Neural-network predictions for materials that may not exist (not simulated directly).

| Formula | Symmetry | Method | Cohesive energy Ec [eV atom⁻¹] |
|---|---|---|---|
| Al4Ga3Cu6Ni3 | R3m | ML-r2SCAN meta-GGA | 4.03 |
| Zr4Cr8F | P3m1 | ML-r2SCAN meta-GGA | 4.24 |
| Ni2PdZn3 | Fmmm | ML-r2SCAN meta-GGA | 3.24 |
| Y2OsCu3 | R-3m | ML-r2SCAN meta-GGA | 4.94 |
| HfTa6Mo5 | Immm | ML-r2SCAN meta-GGA | 7.03 |
| LiGeSbSe3 | Imm2 | ML-r2SCAN meta-GGA | 3.14 |
| LaSc2U9O24 | R-3m | ML-r2SCAN meta-GGA | 7.30 |
| Cr6Cu3Si4B8Mo9 | R-3m | ML-r2SCAN meta-GGA | 5.39 |
| CsZrAgTe5 | Pmma | ML-r2SCAN+rVV10 | 3.50 |
| Mo4Cr3 | P6/mmm | ML-r2SCAN meta-GGA | 4.44 |
| Pb2TlNbO6 | R3 | ML-r2SCAN meta-GGA | 4.82 |
| KBaVS4 | P2_1/m | ML-r2SCAN+rVV10 | 4.52 |
| Gd7HfO4N4 | P4/mmm | ML-r2SCAN meta-GGA | 6.57 |
| Cu2BaSiSe3S | Pmn2_1 | ML-r2SCAN+rVV10 | 4.26 |
| Pd2CuBi | P4/mmm | ML-r2SCAN+rVV10 | 4.00 |
| Li2AmO3 | Cmmm | ML-r2SCAN meta-GGA | 4.90 |